Surrogate-model predictions for possibly hypothetical materials (not calculations)

Crystal; Symmetry; Theory; Result
MgZn2NiAg; Cmmm; ML-r2SCAN meta-GGA; imaginary dielectric function ε2 (interband only) at 3 eV 13
GaAs9; I-4; ML-HSE06+D3; estimated direct band gap 1.5 eV